Estimated by a model fitted to DFT

- zinc-blende Si0.5Ge0.5, pair made of oxygen at the silicon position and selenium at the germanium position (O_{Si}–Se_{Ge}), an ordered alloy: ML-predicted hybrid DFT (HSE06) (remark: shallow levels aren't counted) transition level ε(2+/1+) measured from the VBM 0.29 eV
- monoclinic HfO2 [P21/c], pair made of silver at the hafnium position and phosphorus at the hafnium position (Ag_{Hf}–P_{Hf}): ML-predicted hybrid DFT (HSE06) (remark: shallow levels aren't counted) transition level ε(1+/0) measured from the VBM 0.71 eV
- C [Fd-3m], Cd on C's site next to interstitial O: surrogate hybrid DFT (HSE06) pairing energy ((Cd_{C}–O_{i}) (q = 0) from Cd_{C} (q = 0) + O_{i} (q = 0), energy cost of separating the pair) 3.06 eV
- 4H-SiC [P63mc], pair made of bismuth at the carbon position and gallium at the carbon position (Bi_{C}–Ga_{C}): ML-estimated hybrid DFT (HSE06) pairing energy ((Bi_{C}–Ga_{C}) (q = +1) from Bi_{C} (q = +1) + Ga_{C} (q = 0), energy cost of separating the pair) 0.49 eV
- ZnGaInO4 [P2/m], pair made of strontium at the zinc position and interstitial oxygen (Sr_{Zn}–O_{i}), an ordered alloy: surrogate hybrid DFT (HSE06) pairing energy ((Sr_{Zn}–O_{i}) (q = +1) from Sr_{Zn} (q = 0) + O_{i} (q = +1), energy cost of separating the pair) 0.29 eV
- hexagonal GeO2, pair made of sulfur at the oxygen position and an interstitial vanadium atom: ML-estimated hybrid DFT (HSE06) pairing energy ((S_{O}–vanadium_{i}) (q = +2) from S_{O} (q = 0) + vanadium_{i} (q = +2), energy cost of separating the pair) 0.19 eV
- alpha-quartz SiO2, pair made of niobium at the silicon position and an interstitial chromium atom (Nb_{Si}–Cr_{i}): estimated hybrid DFT (HSE06) (remark: shallow levels aren't counted) transition level ε(0/1-) measured from the VBM 6.18 eV
- β-Ga2O3 [C2/m], pair made of molybdenum at the gallium position and an interstitial chlorine atom (Mo_{Ga}–Cl_{i}): ML-predicted hybrid DFT (HSE06) pairing energy (Fermi level at the host's own trapped hole's level, energy cost of separating the pair) -1.68 eV
- bixbyite In2O3 [Ia-3], Hf on In's site next to S on O's site: ML-hybrid DFT (HSE06) (remark: shallow levels aren't counted) transition level ε(5+/3+) measured from the VBM 0.54 eV
- 2H-WSe2 [P63/mmc], pair made of lithium at the tungsten position and niobium at the tungsten position (Li_{W}–Nb_{W}): ML-predicted hybrid DFT (HSE06) (remark: shallow levels aren't counted) transition level ε(0/1-) measured from the VBM 0.43 eV
- Si, pair made of a substitutional gold impurity and an interstitial nickel atom (Au_{Si}–Ni_{i}): ML-estimated hybrid DFT (HSE06) (remark: shallow levels aren't counted) transition level ε(0/1-) measured down from the CBM 0.53 eV
- ordered Hf0.5Zr0.5O2 [Pc], pair made of tantalum at the hafnium position and tungsten at the hafnium position (Ta_{Hf}–W_{Hf}), an ordered alloy: ML-hybrid DFT (HSE06) (remark: shallow levels aren't counted) transition level ε(4-/5-) measured from the VBM 5.39 eV
- GaN, pair made of carbon at the gallium position and an interstitial vanadium atom: ML-hybrid DFT (HSE06) pairing energy ((C_{Ga}–vanadium_{i}) (q = 0) from C_{Ga} (q = +1) + vanadium_{i} (q = 0) + e⁻, energy cost of separating the pair) 2.49 eV
- monoclinic ZrO2, pair made of tantalum at the zirconium position and an interstitial potassium atom (Ta_{Zr}–K_{i}): surrogate hybrid DFT (HSE06) pairing energy ((Ta_{Zr}–K_{i}) (q = +1) from Ta_{Zr} (q = 0) + K_{i} (q = +1), energy cost of separating the pair) 0.15 eV
- zinc-blende GaAs [F-43m], Ag on Ga's site next to Zr on Ga's site: estimated hybrid DFT (HSE06) (remark: shallow levels aren't counted) transition level ε(0/1-) measured from the VBM 0.3 eV
- Al2O3 [C2/m], Nb migration by the interstitial mechanism, θ-phase, charge +5: ML-DFT (r2SCAN) migration barrier 2.19 eV
- AlN, pair made of arsenic at the nitrogen position and beryllium at the aluminum position (As_{N}–Be_{Al}): ML-predicted hybrid DFT (HSE06) pairing energy (neutral defects, energy cost of separating the pair) 1.89 eV
- rutile SnO2, pair made of arsenic at the oxygen position and arsenic at the oxygen position (As_{O}–As_{O}): ML-hybrid DFT (HSE06) (remark: shallow levels aren't counted) transition level ε(8+/4+) measured from the VBM 0.05 eV
- cubic Y2O3 [Ia-3], Be on Y's site next to Sc on Y's site: ML-hybrid DFT (HSE06) pairing energy ((Be_{Y}–Sc_{Y}) (q = -3) from Be_{Y} (q = -2) + Sc_{Y} (q = -1), energy cost of separating the pair) -0.01 eV
- 2H-MoS2 [P63/mmc], Mg on Mo's site next to interstitial Cr: ML-hybrid DFT (HSE06) (remark: shallow levels aren't counted) transition level ε(1-/2-) measured down from the CBM 0.07 eV
- ZnS [F-43m], interstitial vanadium diffusion, zinc-blende, q = +3: ML-estimated hybrid DFT (HSE06) migration barrier 1.3 eV
- YOF [R-3m], Sn_{i} migration, rhombohedral, q = +2: estimated DFT (r2SCAN) migration barrier 1.77 eV
- c-BN, pair made of carbon at the boron position and magnesium at the boron position (C_{B}–Mg_{B}): ML-predicted hybrid DFT (HSE06) (remark: shallow levels aren't counted) transition level ε(1+/0) measured from the VBM 0.14 eV
- ZnO, pair made of the zinc vacancy and an interstitial nitrogen atom (V_{Zn}–N_{i}): ML-estimated hybrid DFT (HSE06) pairing energy ((V_{Zn}–N_{i}) (q = 0) from V_{Zn} (q = -1) + N_{i} (q = +1), energy cost of separating the pair) 3.44 eV
- diamond-cubic Ge [Fd-3m], Ta on Ge's site next to interstitial Li: estimated hybrid DFT (HSE06) pairing energy ((Ta_{Ge}–Li_{i}) (q = 0) from Ta_{Ge} (q = +1) + Li_{i} (q = +1) + 2 e⁻, energy cost of separating the pair) 0.05 eV
- YF3 [Pnma], Sb_{i} migration, orthorhombic, q = +3: estimated DFT (r2SCAN) migration barrier 1.75 eV
- GaP, pair made of the gallium vacancy and an interstitial nickel atom (V_{Ga}–Ni_{i}): ML-hybrid DFT (HSE06) (remark: shallow levels aren't counted) transition level ε(2-/3-) measured from the VBM 1.79 eV
- MgO, pair made of arsenic at the magnesium position and the oxygen vacancy (As_{Mg}–V_{O}): ML-estimated hybrid DFT (HSE06) pairing energy ((As_{Mg}–V_{O}) (q = 0) from As_{Mg} (q = 0) + V_{O} (q = 0), energy cost of separating the pair) 1.58 eV
- TiO2 [P42/mnm], interstitial vanadium diffusion, rutile, q = +3: surrogate DFT (r2SCAN) migration barrier 0.93 eV